Surrogate-model predictions

compound & theory & remark & work of separation (WoS) [J/m²] \\
\hline
cubic TbN (100) with an orthorhombic TiSi (210) overlayer & ML-predicted r2SCAN+rVV10 & this method failed a lab check: work of separation & 2 \\
P42/mnm GeO2(110) on I4/mmm Ba2ZrS4(110) & ML-predicted r2SCAN+rVV10 & - & 1.1 \\
TiSi$_{2}$ (001) (Fddd) with a hexagonal NdGa$_{2}$ (0001) overlayer & ML-predicted r2SCAN+rVV10 & - & 2.8 \\
trigonal Ta$_{2}$C (0001) with a cubic SrPd$_{2}$ (111) overlayer & ML-predicted r2SCAN+rVV10 & - & 2.7 \\